{"formula": "YHf15Ge16", "sg": "Cm, monoclinic", "xc": "ML-DFT-r2SCAN", "localised surface plasmon Q factor (−ε1/ε2) for 633 nm light": 0.00}
{"formula": "Nb5AlMo3", "sg": "R-3m", "xc": "ML-DFT-r2SCAN", "localised surface plasmon Q factor (−ε1/ε2) for 633 nm light": 0.12}